Estimates for ideal, clean interfaces

[ML-estimated r²SCAN+rVV10] monoclinic MoO2(10-1) deposited on foordite SnNb2O6(100) (remark: this method failed a lab check: work of separation): work of separation (WoS) = 0.53 J/m^2
[ML-estimated r²SCAN+rVV10] rhombohedral Ti8C5(01-15) deposited on orthorhombic PtSi(100): work of separation (WoS) = 3.48 J/m^2
[ML-estimated r²SCAN+rVV10] CrB-type NiB(010) deposited on hexagonal Re(10-11): work of separation (WoS) = 4.57 J/m^2
[ML-estimated r²SCAN+rVV10] orthorhombic WP2(021) deposited on hexagonal Tm(0001): work of separation (WoS) = 4 J/m^2
[ML-estimated r²SCAN+rVV10] trigonal HfS2(0001) deposited on cubic ZnTe(100): work of separation (WoS) = 0.28 J/m^2
[ML-estimated r²SCAN+rVV10] hexagonal V2AlC(0001) deposited on CsCl-type TiRe(111): work of separation (WoS) = 5.33 J/m^2
[ML-estimated r²SCAN+rVV10] Tl(0001)/LiGaO2(100) (remark: this method failed a lab check: a work of adhesion's change between two substrates): interfacial cleavage energy = 0.95 J/m^2
[ML-estimated r²SCAN+rVV10] tetragonal Dy2O2Te(101) deposited on orthorhombic RuSb2(010): work of separation (WoS) = 0.64 J/m^2
[ML-estimated r²SCAN+rVV10] monoclinic Pt3Si(110) deposited on face-centered cubic Pd(100): work of separation (WoS) = 3.61 J/m^2
[ML-estimated r²SCAN+rVV10] orthorhombic Ir2Si(010) deposited on orthorhombic CaTiO3(001) (remark: this method failed a lab check: work of separation): work of separation (WoS) = 1.61 J/m^2
[ML-estimated r²SCAN+rVV10] monoclinic Nb6C5(11-1) deposited on cubic CoSi2(110): work of separation (WoS) = 3.43 J/m^2
[ML-estimated r²SCAN+rVV10] tetragonal Ba2Nb5O9(001) deposited on hexagonal YGa2(10-11): work of separation (WoS) = 1.48 J/m^2
[ML-estimated r²SCAN+rVV10] tetragonal Nb5Te4(110) deposited on body-centered cubic Li(100): work of separation (WoS) = 1.09 J/m^2
[ML-estimated r²SCAN+rVV10] eulytine-type Bi4Ge3O12(110) deposited on sillenite-type Bi12SiO20(110): work of separation (WoS) = 1.07 J/m^2
[ML-estimated r²SCAN+rVV10] hexagonal CrSb(10-10) deposited on cubic GaN(111)B (remark: this method failed a lab check: work of separation): work of separation (WoS) = 1.89 J/m^2
[ML-estimated r²SCAN+rVV10] β-Co(110) deposited on tetragonal HfH2(112): work of separation (WoS) = 3.23 J/m^2
[ML-estimated r²SCAN+rVV10] tetragonal TiH2(112) deposited on cubic PbTe(100) (remark: this method failed a lab check: work of separation): work of separation (WoS) = 1.02 J/m^2
[ML-estimated r²SCAN+rVV10] InSe(0001) [P-6m2] deposited on hexagonal CdS(0001)A: work of separation (WoS) = 0.28 J/m^2
[ML-estimated r²SCAN+rVV10] tetragonal Ir3Si(001) deposited on rhombohedral BaTiF6(10-10) (remark: this method failed a lab check: work of separation): work of separation (WoS) = 0.39 J/m^2
[ML-estimated r²SCAN+rVV10] rutile-type RuO2(110) deposited on hexagonal Be(0001): work of separation (WoS) = 3.42 J/m^2
[ML-estimated r²SCAN+rVV10] Pd(111)/B-ended MoB2(0001) (remark: this method has passed no lab check, and failed one on pairs that react): interfacial cleavage energy = 3.94 J/m^2
[ML-estimated r²SCAN+rVV10] CoAl(110) on TiAl-ended Ti3AlC(111) (antiperovskite structure) (remark: this method has passed no lab check, and failed one on pairs that react): interfacial cleavage energy = 4.22 J/m^2
[ML-estimated r²SCAN+rVV10] B2 NdCd(111) deposited on hexagonal Nb4AlC3(0001): work of separation (WoS) = 3.06 J/m^2
[ML-estimated r²SCAN+rVV10] trigonal CuScS2(11-20) deposited on orthorhombic Zn2SnO4(001) [spinel (100)]: work of separation (WoS) = 1.49 J/m^2